# Machine-learning estimates for materials that may not exist (not calculations)

- YO (Fm-3m), (100) surface: ML-RPBE E_ads(N) from RPBE -1.27 eV
- MgP2Pb(102) surface (I-42d): ML-r²SCAN H adsorption energy (r2SCAN) -0.61 eV
- As2Ba4O(001) surface (I4/mmm): an ML model of the study of adsorption in HSE06+D4 (starting from r2SCAN+rVV10's structures) ΔE_ads of H (HSE06-D4) 0.68 eV
- CrFe2Rh9(210) surface (P4/mmm): an ML model of the study of adsorption in HSE06 (starting from r2SCAN's structures) HSE06 ΔE_ads(H) -0.75 eV